Estimates from a network trained on simulations for known or invented materials (not simulated directly).

crystal & functional & remark & result \\
\hline
BaTiO$_{3}$/PbZrO$_{3}$ interface, strained to Ba$_{0.5}$Pb$_{0.5}$TiO$_{3}$ (001) & an ML model of a dielectric-dependent hybrid with spin–orbit coupling & this method failed a lab check & valence band offset of BaTiO$_{3}$ with respect to PbZrO$_{3}$ -0.6 eV \\
K$_{0.5}$Na$_{0.5}$Ta$_{0.25}$Nb$_{0.75}$O$_{3}$/CaSnO$_{3}$ interface, strained to LaLuO$_{3}$ (001) & an ML model of a dielectric-dependent hybrid with spin–orbit coupling & this method failed a lab check & valence band offset of K$_{0.5}$Na$_{0.5}$Ta$_{0.25}$Nb$_{0.75}$O$_{3}$ with respect to CaSnO$_{3}$ 0.9 eV \\
KNb0.75Sb0.25O3/SrHf0.25Ge0.75O3 on KNb0.75Sb0.25O3(001) & an ML model of a dielectric-dependent hybrid with spin–orbit coupling & this method failed a lab check & valence band offset of KNb$_{0.75}$Sb$_{0.25}$O$_{3}$ with respect to SrHf$_{0.25}$Ge$_{0.75}$O$_{3}$ -0.3 eV \\
BiSc0.5Al0.5O3/CaHfO3 interface (substrate: BiAl0.5Sc0.5O3(001)) & an ML model of a dielectric-dependent hybrid with spin–orbit coupling & this method failed a lab check & valence band offset of BiAl$_{0.5}$Sc$_{0.5}$O$_{3}$ with respect to CaHfO$_{3}$ 1.2 eV \\
BaHf$_{x}$Ti$_{1-x}$O$_{3}$ (x = 0.5)/KNbO$_{3}$ interface, strained to BiLuO$_{3}$ (001) & an ML model of a dielectric-dependent hybrid with spin–orbit coupling & this method failed a lab check & valence band offset of BaHf$_{0.5}$Ti$_{0.5}$O$_{3}$ with respect to KNbO$_{3}$ -0.3 eV \\
K$_{0.5}$Na$_{0.5}$Ta$_{0.5}$Sb$_{0.5}$O$_{3}$/PbSnO$_{3}$ interface, strained to SrHf$_{0.5}$Sn$_{0.5}$O$_{3}$ (001) & an ML model of a dielectric-dependent hybrid with spin–orbit coupling & this method failed a lab check & valence band offset of K$_{0.5}$Na$_{0.5}$Ta$_{0.5}$Sb$_{0.5}$O$_{3}$ with respect to PbSnO$_{3}$ -0.9 eV \\
SrSnO$_{3}$/CaSnO$_{3}$ interface, strained to NdScO$_{3}$ (001) & an ML model of a dielectric-dependent hybrid with spin–orbit coupling & this method failed a lab check & valence band offset of SrSnO$_{3}$ with respect to CaSnO$_{3}$ 0.1 eV \\
La$_{x}$Y$_{1-x}$ScO$_{3}$ (x = 0.5)/LaAl$_{x}$Ga$_{1-x}$O$_{3}$ (x = 0.25) interface, strained to NaSbO$_{3}$ (001) & an ML model of a dielectric-dependent hybrid with spin–orbit coupling & this method failed a lab check & valence band offset of La$_{0.5}$Y$_{0.5}$ScO$_{3}$ with respect to LaAl$_{0.25}$Ga$_{0.75}$O$_{3}$ 0.1 eV \\
β-Al0.5Ga1.5O3/β-Al1.25Ga0.75O3 on β-In0.25Ga1.75O3(010) & an ML model of a dielectric-dependent hybrid with spin–orbit coupling & this method failed a lab check & valence band offset of β-Al$_{0.5}$Ga$_{1.5}$O$_{3}$ with respect to β-Al$_{1.25}$Ga$_{0.75}$O$_{3}$ 0.2 eV \\
PbTiO$_{3}$/BaZr$_{x}$Ti$_{1-x}$O$_{3}$ (x = 0.75) interface, strained to SrTiO$_{3}$ (001) & an ML model of a dielectric-dependent hybrid with spin–orbit coupling & this method failed a lab check & valence band offset of PbTiO$_{3}$ with respect to BaZr$_{0.75}$Ti$_{0.25}$O$_{3}$ 1.3 eV \\
K$_{x}$Ag$_{1-x}$NbO$_{3}$ (x = 0.5)/LaAl$_{x}$Y$_{1-x}$O$_{3}$ (x = 0.5) interface, strained to GdScO$_{3}$ (001) & an ML model of a dielectric-dependent hybrid with spin–orbit coupling & this method failed a lab check & valence band offset of K$_{0.5}$Ag$_{0.5}$NbO$_{3}$ with respect to LaAl$_{0.5}$Y$_{0.5}$O$_{3}$ 0.5 eV \\
β-(Al$_{x}$Ga$_{1-x}$)$_{2}$O$_{3}$ (x = 0.625)/β-Al$_{1.25}$In$_{0.5}$Ga$_{0.25}$O$_{3}$ interface, strained to β-AlGaO$_{3}$ (010) & an ML model of a dielectric-dependent hybrid with spin–orbit coupling & this method failed a lab check & valence band offset of β-Al$_{1.25}$Ga$_{0.75}$O$_{3}$ with respect to β-Al$_{1.25}$In$_{0.5}$Ga$_{0.25}$O$_{3}$ 0.0 eV \\